| formula | space group | functional | electron band mass [m0] |
|---|---|---|---|
| H$_{16}$N$_{2}$SSn$_{17}$ | P$\bar{1}$ | ML-r2SCAN+rVV10 | 0.5 |